{"formula": "AuSn(10-10) (P6₃/mmc) on GaN(110) (F-43m)", "xc": "ML-r²SCAN+rVV10 with HSE06 band edges", "remark": "this method failed a lab check", "Schottky barrier Φn [eV]": 0.84}
{"formula": "CoSn(10-10) (P6/mmm) on PoO₂(111) (Fm-3m)", "xc": "ML-r²SCAN+rVV10 with HSE06 band edges", "remark": "this method failed a lab check", "Schottky barrier Φn [eV]": -0.21}
{"formula": "TaN(11-20) (P-62m) on HfGeO₄(001) (I4₁/a)", "xc": "ML-r²SCAN+rVV10 with HSE06 band edges", "remark": "this method failed a lab check", "Schottky barrier Φn [eV]": 2.70}
{"formula": "RuB₂(001) (Pmmn) on AlGaN₂(100) (Pmc2₁) [wurtzite (11-20)]", "xc": "ML-r²SCAN+rVV10 with HSE06 band edges", "remark": "this method failed a lab check", "Schottky barrier Φn [eV]": 2.11}
{"formula": "TaN(100) (Fm-3m) on HoNiSb(110) (F-43m)", "xc": "ML-r²SCAN+rVV10 with HSE06 band edges", "remark": "this method failed a lab check; 4f levels left out", "Schottky barrier Φn [eV]": 0.31}
{"formula": "P63/mmc Mg(0001) on Pnma SrV2O6(100)", "xc": "ML-r²SCAN+rVV10 with HSE06 band edges", "remark": "this method failed a lab check", "Schottky barrier Φn [eV]": 0.44}
{"formula": "Ga(001) (Cmce) on Al₂O₃(01-12) (R-3c), coincidence cell 2", "xc": "ML-r²SCAN+rVV10 with HSE06 band edges", "remark": "this method failed a lab check", "Schottky barrier Φn [eV]": 3.59}
{"formula": "MnPt(001) (P4/mmm) on PbI₂(0001) (P6₃mc) [4H polytype]", "xc": "ML-r²SCAN+rVV10 with HSE06 band edges", "remark": "this method failed a lab check", "Schottky barrier Φn [eV]": 0.01}
{"formula": "SrPd₂(100) (Fd-3m) on BaSe(100) (Fm-3m)", "xc": "ML-r²SCAN+rVV10 with HSE06 band edges", "remark": "this method failed a lab check", "Schottky barrier Φn [eV]": 0.49}
{"formula": "Cu(111) (Fm-3m) on MgBe₂N₂(0001) (P-3m1)", "xc": "ML-r²SCAN+rVV10 with HSE06 band edges", "remark": "this method failed a lab check", "Schottky barrier Φn [eV]": 3.66}
{"formula": "NbAs(101) (I4₁md) on CuCrO₂(1-102) (R-3m), coincidence cell 2", "xc": "ML-r²SCAN+rVV10 with HSE06 band edges", "remark": "this method failed a lab check", "Schottky barrier Φn [eV]": 1.64}
{"formula": "NbAs₂(10-1) (C2/m) on HfZrO₄(001) (P2₁) [ferroelectric hafnia (100)]", "xc": "ML-r²SCAN+rVV10 with HSE06 band edges", "remark": "this method failed a lab check", "Schottky barrier Φn [eV]": 1.83}
{"formula": "Co₂MnSi(110) (Fm-3m) on ZnGa₂S₄(100) (I-4)", "xc": "ML-r²SCAN+rVV10 with HSE06 band edges", "remark": "this method failed a lab check", "Schottky barrier Φn [eV]": 1.73}
{"formula": "RuAl(111) (Pm-3m) on AgAlSe₂(103) (I-42d)", "xc": "ML-r²SCAN+rVV10 with HSE06 band edges", "remark": "this method failed a lab check", "Schottky barrier Φn [eV]": 1.02}
{"formula": "Cu(111) (Fm-3m) on NiSi₃P₄(100) (I-42m)", "xc": "ML-r²SCAN+rVV10 with HSE06 band edges", "remark": "this method failed a lab check", "Schottky barrier Φn [eV]": 0.59}
{"formula": "Ir₃Si(101) (I4/mcm) on PtS₂(0001) (P-3m1)", "xc": "ML-r²SCAN+rVV10 with HSE06 band edges", "remark": "this method failed a lab check", "Schottky barrier Φn [eV]": 0.54}